## Ac1 Ag1 H3 Pr1 (space group P4/nmm, #129)
ML-r²SCAN results
bulk modulus B: 62 GPa

## Ca1 Hg1 Se2 (space group R-3m, #166)
ML-r2SCAN+rVV10 results
hole effective mass mp*: 0.9 m₀

## hexagonal Sc5Si3(10-10) grown on trigonal Sb2Te(0001)
ML-r2SCAN+rVV10 results
remark: this method failed a lab check
work of separation W_sep: 2.1 J/m²

## TiS2–1L ZrS2 interface
ML-r2SCAN+rVV10 with HSE06 band edges results
remark: this method failed a lab check
Schottky barrier Φn: 0.9 eV

## Be2 Ga1 N4 V1 (space group I-42m, #121), (102) surface
ML-r2SCAN+rVV10 results
ionization potential (IP): 5.6 eV

## Al2 Cu2 O1 Se3 (space group C2, #5), substitutional arsenic on the selenium site
ML-HSE results
remark: further charges may be stable
ε(0/1−) − Ev: 0.7 eV

## amorphous Nb21.9B9.4O68.8
ML-r2SCAN+rVV10 results
remark: a learned potential made the glass
formation energy: -2.7 eV atom⁻¹

## Cu2 Ni1 Pt1 (space group C2/m, #12), (010) surface
ML-r²SCAN results
surface energy per unit area: 2.0 J/m²

## amorphous Si–Y–Al–O–N (21.4 at.% Si, 8.9 at.% Y, 6.7 at.% Al, 56.7 at.% O and 6.3 at.% N)
ML-r²SCAN results
remark: a learned potential made the glass
formation energy: -3.0 eV atom⁻¹

## Pd(001) on TaB(111) (CrB structure)
ML-r2SCAN+rVV10 results
remark: this method failed a lab check
work of separation W_sep: 4.8 J/m²

## Ni1 O8 Y4 Zn1 (space group C2/m, #12), (001) surface, from the bulk band edges
ML-HSE results
ionization potential (IP): 6.2 eV

## β-(InxGa1−x)2O3 (x = 0.125)/β-(AlxGa1−x)2O3 (x = 0.75) heterojunction, coherently strained to (−201)-oriented β-In0.25Ga1.75O3
an ML model of a dielectric-dependent hybrid with spin–orbit coupling results
remark: this method failed a lab check
ΔEc (β-Al1.5Ga0.5O3 relative to β-In0.25Ga1.75O3): 1.1 eV

## CuOs (space group P-3m1)
ML-r²SCAN results
formation energy: 0.2 eV atom⁻¹

## Ge1 O2 (space group P3121, #152), substitutional nitrogen on the oxygen site
ML-HSE results
remark: further charges may be stable
ε(0/1−) − Ev: 3.4 eV

## Pnma PtSi(011) on P-3m1 Ta2C(0001)
ML-r2SCAN+rVV10 results
remark: this method failed a lab check
work of separation W_sep: 4.1 J/m²

## P1 Sb1 Si1 Zn1 (space group Cc, #9), vacant phosphorus site
ML-r2SCAN with HSE06 band edges results
remark: further charges may be stable
ε(1+/0) − Ev: 0.5 eV